These calculated values have been blurred a little, so none is exact.

In this work, the conduction band step from BiGaO3 to KTaO3 for the BiGaO3–potassium tantalate heterointerface, coherently strained to (001)-oriented BiGaO3 (remark: this method failed a lab check: barrier for electrons) at the approximate dielectric-dependent hybrid+SOC level is -0.58 eV.
The approximate HSE06 functional places the metastable charge-state transition level (3+/2+) under the CBM for a N dopant on an O site (N_O) in rutile SnO2 (P42/mnm) at 1.73 eV.
The short answer is that the approximate r2SCAN Eb for (N_O-Na_Cu)⁰ formed from N_O⁰ + Na_Cu⁰ (> 0 is attractive) for N on O's site next to Na on Cu's site in Cu2O (Pn-3m) is -0.3 eV.
For He_i migration in polar orthorhombic HfO2 (neutral charge state), we find the approximate r2SCAN migration barrier height along [0 0 1] to be about 1.23 eV.
Note on the vacancy-H pair (V_Hf–H_i) in zircon-type HfSiO4 (remark: the host may rearrange around v_Hf–H_i(+2); the host may rearrange around v_Hf–H_i(+1)): charge-state transition level (2+/+) under the CBM with approximate HSE06 is 6.49 eV.
Question: For a Σ11(113) grain boundary in Ir with H in hole 1, what is the energy of segregation per defect in approximate r2SCAN (Ansatz, on a learned potential's structure, mesh ang: 24, spin orbit: True)? Answer: about -0.23 eV.
The predicted metastable acceptor ionization energy (0/-) for the C-Zr pair (C_O–Zr_Ga) in beta-Ga2O3, using approximate HSE06, is 3.0 eV.
